Estimates for ideal, clean interfaces

| Compound | Functional | Remark | Work of separation [J/m^2] |
|---|---|---|---|
| orthorhombic AlGaN2 (010) [wurtzite (10-10)] with a fluorite-type praseodymium dihydride (110) overlayer | estimated r2SCAN+rVV10 | this method failed a lab check: work of separation | 1.66 |
| orthorhombic Ru5Si3 (010) with an orthorhombic SrSn (111) overlayer | estimated r2SCAN+rVV10 | - | 2.41 |
| hexagonal boron nitride (0001) with a hcp erbium (0001) overlayer | estimated r2SCAN+rVV10 | this method failed a lab check: work of separation | 0.74 |
| cubic beryllium selenide (110) with a trigonal germanium dioxide (10-10) overlayer | estimated r2SCAN+rVV10 | - | 1.83 |